# Predictions of a model fitted to DFT (not simulated directly)

Formula, Symmetry, Method, θ_D [K]
Pr₄Fe₂As₅, No. 164, ML-DFT-r2SCAN, 294